# Output of a DFT surrogate for real and hypothetical materials

[ML-r2SCAN] promethium silicide Pm₃Si₅ (Fdd2, No. 43): bare plasma frequency ω_pl = 2.5 eV
[ML-r2SCAN] ZnRhSi (I4mm): bare plasma frequency ω_pl = 5.6 eV
[ML-r2SCAN] intermetallic Ti₂Au₃ (P2₁, No. 4): bare plasma frequency ω_pl = 2.0 eV
[ML-r2SCAN] intermetallic Hf₃Pd₄ (R3̄, No. 148): bare plasma frequency ω_pl = 2.7 eV
[ML-r2SCAN] Ba9Be2Zn21Pd7 (R-3m): bare plasma frequency ω_pl = 2.5 eV
[ML-r2SCAN] Pd2AgAl (I4/mmm): bare plasma frequency ω_pl = 7.2 eV
[ML-r2SCAN] Ti3MgN (Cmcm): r2SCAN plasma frequency = 2.8 eV
[ML-r2SCAN] Ni₃Al₃Mn₄Ca₆Sr₃ (C2/m, No. 12): bare plasma frequency ω_pl = 1.8 eV
[ML-r2SCAN] intermetallic Sr₈Ir₄Au (Pmmn, No. 59): bare plasma frequency ω_pl = 1.9 eV
[ML-r2SCAN] intermetallic BaCuAl₂ (Cmcm, No. 63): bare plasma frequency ω_pl = 4.0 eV
[ML-r2SCAN] Sc4PtCu (Cmmm): bare plasma frequency ω_pl = 3.1 eV
[ML-r2SCAN] TiMnSi2 (Fm-3m): bare plasma frequency ω_pl = 3.6 eV